Machine-learning estimates, not calculations

ML-estimated HSE06 predicts that the complex formed by a substitutional Fe impurity at the Zn site and a substitutional Ge impurity at the Zn site (FeZn–GeZn) in B4 ZnO has an association energy ((Fe_Zn-Ge_Zn)²⁺ formed from Fe_Zn⁰ + Ge_Zn²⁺, energy released on pairing) of 0.13 eV.
surrogate HSE06 gives the complex formed by a substitutional Ga impurity at the Hf site and a substitutional In impurity at the Zr site (GaHf–InZr) in monoclinic HfZrO₄ (Pc) (ordered alloy) (remark: shallow levels aren't counted) a (4-/2-) thermodynamic transition level below the conduction band edge of 0.17 eV.